Estimated by a model fitted to DFT

At the ML-predicted DFT-HSE06 level, a complex of the vanadium interstitial and a Zn substitutional in diamond cubic Si (Fd-3m, #227) shows a binding energy (positive if they attract) (Fermi level at the valence band's top) of 1.64 eV.